Machine-learning estimates, not calculations

## SmSF(001) deposited on SrSe(100)
surrogate r2SCAN+rVV10 results
work of separation: 0.39 J/m²

## Pd<sub>2</sub>Si(0001) deposited on InGaN<sub>2</sub>(010) [wurtzite (10-10)]
surrogate r2SCAN+rVV10 results
remark: this method failed a lab check: work of separation
work of separation: 2.71 J/m²

## Ni<sub>2</sub>Si(100) deposited on Ca<sub>2</sub>V<sub>2</sub>O<sub>7</sub>(101)
surrogate r2SCAN+rVV10 results
remark: this method failed a lab check: work of separation
work of separation: 1.26 J/m²

## Cu<sub>2</sub>CdSnTe<sub>4</sub>(101) deposited on ScNiBi(110)
surrogate r2SCAN+rVV10 results
work of separation: 1.46 J/m²